## Ba-doped Rh at 600 K
ML-DFT-r2SCAN results
free energy of segregation to grain boundaries: -2.16 eV

## Pd-doped Ru at 500 K
ML-DFT-r2SCAN results
free energy of segregation to grain boundaries: -0.39 eV

## Sn in Pd at 650 K
ML-DFT-r2SCAN results
free energy of segregation to grain boundaries: -0.24 eV

## Hf-doped Ru at 750 K
ML-DFT-r2SCAN results
free energy of segregation to grain boundaries: -0.46 eV

## Ba-doped Ir at 500 K
ML-DFT-r2SCAN results
free energy of segregation to grain boundaries: -2.69 eV

## P-doped Al at 550 K
ML-DFT-r2SCAN results
free energy of segregation to grain boundaries: -0.59 eV

## Bi-doped Cu at 400 K
ML-DFT-r2SCAN results
free energy of segregation to grain boundaries: -1.05 eV

## Al-doped Pt at 900 K
ML-DFT-r2SCAN results
free energy of segregation to grain boundaries: 0.01 eV

## Te-doped Cu at 500 K
ML-DFT-r2SCAN results
free energy of segregation to grain boundaries: -0.96 eV

## Tc in Cu at 900 K
ML-DFT-r2SCAN results
free energy of segregation to grain boundaries: -0.29 eV

## Zn-doped Ta at 700 K
ML-DFT-r2SCAN results
free energy of segregation to grain boundaries: -0.81 eV

## Ni-doped Mo at 850 K
ML-DFT-r2SCAN results
free energy of segregation to grain boundaries: -1.19 eV